Machine-learning estimates for known or invented materials (not simulated directly).

We ran ML-r2SCAN on IrAl₄Ti (space group #12) and found that its elastic tensor component C44 is 101.7 GPa.
We ran ML-r2SCAN on VDy₂C (space group #160) and found that its elastic tensor component C44 is 17.3 GPa.